Estimates from a network trained on simulations for materials that may not exist

Calculations on GeHfSi2 (P4/mmm, tetragonal) with ML-r2SCAN meta-GGA yield a minimum Drude plasma frequency over polarization directions of 7.3 eV. With ML-r2SCAN meta-GGA, we obtain for Ti3OsIr (Cmcm) a minimum Drude plasma frequency over polarization directions of 2.4 eV. With ML-r2SCAN meta-GGA, we obtain for titanium silver carbide (Ti3AgC2) (P63/mmc, hexagonal) a minimum Drude plasma frequency over polarization directions of 2.7 eV. With ML-r2SCAN meta-GGA, we obtain for Au8Hf2Sn intermetallic (Immm, orthorhombic) a minimum Drude plasma frequency over polarization directions of 3.3 eV. Calculations on indium arsenide (In5As) (Cmmm, orthorhombic) with ML-r2SCAN meta-GGA yield a minimum Drude plasma frequency over polarization directions of 5.8 eV. With ML-r2SCAN meta-GGA, we obtain for V3Au7 intermetallic (C2/m, monoclinic) a minimum Drude plasma frequency over polarization directions of 2.2 eV. With ML-r2SCAN meta-GGA, we obtain for F4Ge3InY2 (P-4m2, tetragonal) a minimum Drude plasma frequency over polarization directions of 0.3 eV. With ML-r²SCAN+rVV10, we obtain for Ba5Bi6In3K4Pt3 (Pma2, orthorhombic) a minimum Drude plasma frequency over polarization directions of 0.2 eV. With ML-r2SCAN meta-GGA, we obtain for Al4Mg2Tc6Ti9Tl3 (P-3m1, trigonal) a minimum Drude plasma frequency over polarization directions of 1.6 eV. Calculations on Pt2Al (C2/m) with ML-r2SCAN meta-GGA yield a minimum Drude plasma frequency over polarization directions of 3.7 eV. Calculations on V2Ir2Ni intermetallic (P4/mbm, tetragonal) with ML-r2SCAN meta-GGA yield a minimum Drude plasma frequency over polarization directions of 3.1 eV. With ML-r2SCAN meta-GGA, we obtain for PdAl4Ag intermetallic (C2/m, monoclinic) a minimum Drude plasma frequency over polarization directions of 5.5 eV. Calculations on AlPd2Zn5 intermetallic (Pbam, orthorhombic) with ML-r2SCAN meta-GGA yield a minimum Drude plasma frequency over polarization directions of 6.5 eV. Calculations on SrCsMg10 (Pna21) with ML-r2SCAN meta-GGA yield a minimum Drude plasma frequency over polarization directions of 3.0 eV. Calculations on Pt3Ir2Ga3 intermetallic (Cmmm, orthorhombic) with ML-r2SCAN meta-GGA yield a minimum Drude plasma frequency over polarization directions of 3.6 eV. With ML-r2SCAN meta-GGA, we obtain for CaRh3GaSn intermetallic (P-6m2, hexagonal) a minimum Drude plasma frequency over polarization directions of 3.0 eV. With ML-r2SCAN meta-GGA, we obtain for thorium vanadium germanide (ThV2Ge2) (R-3m, rhombohedral) a minimum Drude plasma frequency over polarization directions of 1.9 eV. With ML-r2SCAN meta-GGA, we obtain for beryllium aluminum germanide (BeAlGe) (P63/mmc, hexagonal) a minimum Drude plasma frequency over polarization directions of 6.4 eV. Calculations on ordered Ga0.25Al0.75Cu (P4/mmm, tetragonal) with ML-r2SCAN meta-GGA yield a minimum Drude plasma frequency over polarization directions of 6.5 eV. With ML-r2SCAN meta-GGA, we obtain for Rh3PdIn4 (R-3m) a minimum Drude plasma frequency over polarization directions of 4.6 eV. Calculations on niobium scandium silicide (NbScSi) (P-6m2, hexagonal) with ML-r2SCAN meta-GGA yield a minimum Drude plasma frequency over polarization directions of 2.1 eV. Calculations on platinum indium germanide (Pt12In3Ge) (P4/mmm, tetragonal) with ML-r2SCAN meta-GGA yield a minimum Drude plasma frequency over polarization directions of 2.9 eV. Calculations on LuY6Co intermetallic (R-3m, rhombohedral) with ML-r2SCAN meta-GGA yield a minimum Drude plasma frequency over polarization directions of 1.7 eV. Calculations on Ti8GaFeN4F2 (R3m) with ML-r2SCAN meta-GGA yield a minimum Drude plasma frequency over polarization directions of 1.2 eV. With ML-r2SCAN meta-GGA, we obtain for Sm3Y9Al44 intermetallic (Pm, monoclinic) a minimum Drude plasma frequency over polarization directions of 2.5 eV. With ML-r2SCAN meta-GGA, we obtain for LaPd9Ni3 intermetallic (C2/m, monoclinic) a minimum Drude plasma frequency over polarization directions of 3.0 eV. With ML-r2SCAN meta-GGA, we obtain for Co3CuSe4Y2 (P-4m2, tetragonal) a minimum Drude plasma frequency over polarization directions of 1.2 eV. Calculations on YFeRh2 intermetallic (P4/mmm, tetragonal) with ML-r2SCAN meta-GGA yield a minimum Drude plasma frequency over polarization directions of 3.2 eV. With ML-r2SCAN meta-GGA, we obtain for Al8Hf7Mo8RhZr8 (R-3m, rhombohedral) a minimum Drude plasma frequency over polarization directions of 2.0 eV. Calculations on Al3Cu4Na5Pt6Sn2 (I-43m, cubic) with ML-r²SCAN+rVV10 yield a minimum Drude plasma frequency over polarization directions of 3.2 eV. Calculations on Rh5IrPd4 intermetallic (P63/mmc, hexagonal) with ML-r2SCAN meta-GGA yield a minimum Drude plasma frequency over polarization directions of 5.1 eV. With ML-r2SCAN meta-GGA, we obtain for Ta2Nb2Co (Fmmm) a minimum Drude plasma frequency over polarization directions of 3.8 eV.